Estimated by a model fitted to DFT

Within surrogate r2SCAN, the +1 state of interstitial As atoms in GeO2 [P3121] (α-quartz) is found to have a kinetic barrier to long-range diffusion of 0.98 eV.
Within ML-r2SCAN, Ta migration by the vacancy mechanism in Ge [Fd-3m] (diamond-cubic, on Ge's site, paired with a vacancy of Ge, charge +2) is found to have a migration energy of 1.66 eV.
Mo_i in charge state +1 in Al2O3 [R-3c] (corundum) was studied in ML-predicted HSE06, where its migration enthalpy equals 2.99 eV.
Within surrogate r2SCAN, Co_int with charge +2 in ZrO2 (monoclinic) is found to have a rate-limiting migration barrier of 3.17 eV.
The interstitial I atom carrying total charge +1 in zinc-blende AlAs was studied in surrogate r2SCAN, where its migration barrier equals 1.37 eV.
The In_C–V_C complex in the -1 charge state in SiC [P63mc] (4H) was studied in ML-HSE06, where its migration enthalpy equals 5.45 eV.